Output of a DFT surrogate for possibly hypothetical materials:

Within ML-DFT-r2SCAN, CrIr$_{3}$MoSi in P2/c, #13 is found to have a shear modulus of 146 GPa.
Within ML-DFT-r2SCAN, BaLaPt in P$\bar{3}$m1, #164 is found to have a shear modulus of 6.8 GPa.
Cl$_{3}$CoFr in P6$_{3}$/mmc, #194 was studied in ML-r2SCAN+U+rVV10, where its shear modulus equals 11.3 GPa.
Nb4Mo2RuBe6 in R-3m was studied in ML-DFT-r2SCAN, where its shear modulus equals 91 GPa.
Within ML-r2SCAN+rVV10, HfNa$_{2}$Te$_{3}$ in P42$_{1}$2, #90 is found to have a shear modulus of 16.4 GPa.
Within ML-DFT-r2SCAN, Ca$_{10}$CoFe$_{2}$Ga$_{9}$ in P4/mbm, #127 is found to have a shear modulus of 27.2 GPa.
Within ML-r2SCAN+rVV10, AsH$_{6}$N$_{3}$O$_{4}$S in P$\bar{1}$, #2 is found to have a shear modulus of 12.5 GPa.
C$_{2}$SnTeTi$_{4}$ in P$\bar{6}$m2, #187 was studied in ML-DFT-r2SCAN, where its shear modulus equals 94 GPa.